Values estimated by a neural network

According to ML-r²SCAN and r²SCAN+rVV10, CaAgScTe₃ (#63) has an electronic part of the relative permittivity (ε_el) of 10.3. At the ML-HSE level, SnHfNF5 (Pmn21) shows an electronic part of the relative permittivity (ε_el) of 2.66. At the ML-r²SCAN level, CaAl₂GeO₃N₂ (#19) shows an electronic part of the relative permittivity (ε_el) of 3.48. According to ML-HSE, chalcopyrite CuAlTe₂ has an electronic part of the relative permittivity (ε_el) of 7.79. According to ML-r²SCAN, SrCdGeTe₄ (#40) has a r2SCAN high-frequency relative permittivity of 8.1. At the ML-HSE06, on the structure from r²SCAN+U level, Na5Mg2GaF12 (P-1) shows an electronic part of the relative permittivity (ε_el) of 1.91. At the ML-r²SCAN and r²SCAN+rVV10 level, BeHgSi₂Sb₄ (#82) shows an electronic part of the relative permittivity (ε_el) of 15.4. At the ML-r²SCAN and HSE06 level, Ga₂AlV₃O₁₂ (#12) shows an electronic part of the relative permittivity (ε_el) of 4.78. According to ML-HSE, Ra₃CoRuO₆ (#15) has an electronic part of the relative permittivity (ε_el) of 4.57. According to ML-r²SCAN, La₃In₃TeS₁₁ (#62) has an electronic part of the relative permittivity (ε_el) of 8.1. At the ML-HSE level, MnSO₃·3H₂O (#14) shows an electronic part of the relative permittivity (ε_el) of 2.54. According to ML-HSE, Zn₂TiO₄ (#91) has an electronic part of the relative permittivity (ε_el) of 4.38. At the ML-HSE level, MgMo(AsO₄)₂ (#119) shows an electronic part of the relative permittivity (ε_el) of 3.77. According to ML-r²SCAN+U and HSE06, FePaO4 (Imma) has an electronic part of the relative permittivity (ε_el) of 5.22. According to ML-r²SCAN, Cs₂RaGeO₄ (#82) has a r2SCAN high-frequency relative permittivity of 3.20. According to ML-r²SCAN, ScAcGe₃O₉ (#2) has a r2SCAN high-frequency relative permittivity of 3.46. At the ML-HSE level, PaMn₂O₅ (#55) shows an electronic part of the relative permittivity (ε_el) of 5.37. At the ML-HSE level, Na₂Ca₃At₈ (#166) shows an electronic part of the relative permittivity (ε_el) of 3.75. According to ML-r²SCANh, GaTaO4 (P2/c) has an electronic part of the relative permittivity (ε_el) of 4.40. According to ML-HSE, RaCuO₂ (#152) has an electronic part of the relative permittivity (ε_el) of 4.38. According to ML-r²SCAN, SrV4O10 (P-1) has an electronic part of the relative permittivity (ε_el) of 5.12. According to ML-HSE, Mg(IO₃)₂ (#4) has an electronic part of the relative permittivity (ε_el) of 3.31. At the ML-HSE level, Al₂TaO₅ (#143) shows an electronic part of the relative permittivity (ε_el) of 4.38. At the ML-r²SCAN level, SiSb₂ (#55) shows a r2SCAN high-frequency relative permittivity of 13.3.